Estimates for ideal, clean interfaces

With estimated r²SCAN+rVV10, we obtain for trigonal SiTe2(10-10) on cubic Al(110) a work of separation of 0.9 J/m².

With estimated r²SCAN+rVV10, we obtain for tetragonal MgF2(100) on cubic SnTe(111) a work of separation of 0.2 J/m².

With estimated r²SCAN+rVV10, we obtain for cubic Fe3Si(110) on hexagonal WC(11-20) a work of separation of 4.4 J/m².

With estimated r²SCAN+rVV10, we obtain for the YB2(10−11)–Ce(111) interface (remark: this method has passed no lab check, and failed one on pairs that react) a work of separation of 2.4 J/m².